Surrogate-model predictions

formula & method & remark & work of separation [J/m²] \\
\hline
PrPt₂ (110)/ZnO (11-20) stack & ML-predicted r²SCAN+rVV10 & this method failed a lab check: work of separation & 2.3 \\
Yb (100)/LaCrO₃ (001) stack & ML-predicted r²SCAN+rVV10 & this method failed a lab check: work of separation & 2 \\
RbLuSe₂ (10-11)/RbLaS₂ (10-11) stack & ML-predicted r²SCAN+rVV10 & - & 0.5 \\
Pm-3n V3Si(100) on Pnma NiSi(001) & ML-predicted r²SCAN+rVV10 & - & 3.6 \\
LaGa₂ (10-12)/Ag (110) stack & ML-predicted r²SCAN+rVV10 & - & 2 \\
TiW (110) [bcc (110)]/YZn (100) stack & ML-predicted r²SCAN+rVV10 & - & 3.3 \\
interface between Al (001) and TaSi₂ (10−11) & ML-predicted r²SCAN+rVV10 & this method has passed no lab check, and failed one on pairs that react & 2.6 \\
interface between La (001) and MoC (10−11) & ML-predicted r²SCAN+rVV10 & this method has passed no lab check, and failed one on pairs that react & 3.1 \\
In (101)/LaOCl (001) stack & ML-predicted r²SCAN+rVV10 & this method failed a lab check: work of separation & 0.3 \\
NbPd₃ (101)/Mo₃Ge (100) stack & ML-predicted r²SCAN+rVV10 & - & 4.6 \\
TbMg (100)/NiTe₂ (0001) stack & ML-predicted r²SCAN+rVV10 & - & 2.7 \\
V₃Sb (110)/ZrC (100) stack & ML-predicted r²SCAN+rVV10 & - & 3.7 \\
Ni₅Ge₃ (100)/ThNiSn (100) stack & ML-predicted r²SCAN+rVV10 & this method failed a lab check: work of separation & 3 \\
Fm-3m Ni(110) on Pnma Co2Si(100) & ML-predicted r²SCAN+rVV10 & - & 5.2 \\
ZrTe (11-20)/CoSn₂ (100) stack & ML-predicted r²SCAN+rVV10 & - & 1.4 \\
Zr₅Te₄ (100)/V₃Ge (110) stack & ML-predicted r²SCAN+rVV10 & - & 2.3 \\
YCo₅ (11-21)/TiRe (100) stack & ML-predicted r²SCAN+rVV10 & - & 4.7 \\
RuB₂ (110)/MoSi₂ (110) stack & ML-predicted r²SCAN+rVV10 & - & 3.6 \\
Hf (0001)/TiSi (001) stack & ML-predicted r²SCAN+rVV10 & - & 3.5 \\
TiC (100)/Ag₃Sn (021) stack & ML-predicted r²SCAN+rVV10 & - & 1.6 \\
Nb₂B₃ (010)/MoGe₂ (001) stack & ML-predicted r²SCAN+rVV10 & - & 4.2 \\
rhombohedral InSe (0001)/LaSeF (0001) stack & ML-predicted r²SCAN+rVV10 & - & 0.3 \\
Ni₃Ge (111)/TmAu (100) stack & ML-predicted r²SCAN+rVV10 & - & 3.4 \\
interface between Y (0001) and VN (110) & ML-predicted r²SCAN+rVV10 & this method has passed no lab check, and failed one on pairs that react & 3.8 \\